These calculated values have been blurred a little, so none is exact.

The approximate HSE06 segregation energy (from the interior of Al0.5Ga0.5As) for Ge substituting for Al or Ga at the Al0.5Ga0.5As/GaAs(001) interface (1.56×10¹⁴ per cm²) is about 0.00 eV.
Density functional theory with approximate HSE06 + spin-orbit coupling puts the segregation energy from the bulk for phosphorus substituted for germanium on the film side of the interface between amorphous Ti0.33(Si,Ge)0.67 and the Si0.5Ge0.5 substrate (sample 1, site 7, surrounded by 4 Ti and 2 Ge) at about -1.74 eV.
With the approximate r2SCAN functional, the unrelaxed work of separation for Ta3Al on amorphous SiO2 (remark: a learned potential made the glass) works out to about 1.53 J/m².
The transition level above valence band (+1/0) obtained with approximate PBE0 for the chlorine–vacancy complex (Cl_O–V_O) in alpha-Al2O3 is 7.3 eV.
Note that the approximate HSE06 binding energy (positive if they attract) (between neutral defects) for the niobium–antimony complex (Nb_Sn–Sb_Sn) in rutile SnO2 (P4_2/mnm) is about -0.5 eV.
Density functional theory with approximate r2SCAN puts the transition level above valence band (+2/+1) for the sulfur–oxygen complex (S_O–O_i) in low quartz (SiO2) (remark: S_O–O_i(+2) has rearranged away from the named sites; the host may rearrange around S_O–O_i(+2)) at about 0.0 eV.
If approximate HSE06 is used for interstitial hydrogen diffusion in tetragonal Ge1 O2 (P4_2/mnm, rutile, q = +1), the resulting migration barrier (along [0 0 1]) is 0.62 eV.
For the 2D heterostructure phosphorene/MoSeTe (remark: this method failed a lab check: barrier for holes), the hole barrier from the lower sheet into the upper at the approximate r2SCAN+rVV10 with HSE06 band edges level of theory is 0.10 eV.
The energy relative to the main interface site (in place of Si, in the first atomic layer of Si) for lead substituted for germanium or silicon at the interface of Si0.5Ge0.5 grown on Si(111) (1.95×10¹⁴ per cm²) (remark: the alloy is an ordered stand-in), according to approximate r2SCAN, is about -0.04 eV.
For reference, the approximate r2SCAN segregation energy (from the interior of Si) for the GaP/Si(001) heterojunction with Pb replacing an interfacial Si atom (0.84×10¹⁴ per cm²) is 0.0 eV.
Approximate HSE06 | the fluorine–magnesium complex (F_O–Mg_Ti) in anatase TiO2 (I4_1/amd) | binding energy (positive if they attract) (between neutral defects) | 3.1 eV
